ScGa$_3$Te$_2$(0001) surface (space group P$\bar{3}$m1, #164) | ML-r2SCAN+rVV10 | work function: 4.85 eV
interface between Pt(111) and Fe2P-type Pd$_2$Si(11$\bar{2}$1) | ML-r2SCAN+rVV10 (remark: this method failed a lab check) | work of separation: 3.74 J/m²
AgInS$_2$ (AIS) (space group I$\bar{4}$2d, #122), palladium atom occupying a silver lattice site, in the growth that favours it most | ML-r2SCAN with HSE06 band edges (remark: further charges may be stable) | formation energy with Fermi level in mid gap: 0.95 eV
amorphous Y38Al34Hf28 oxynitride with 36% N | ML-r2SCAN+rVV10 (remark: a learned potential made the glass) | formation energy: -2.85 eV/atom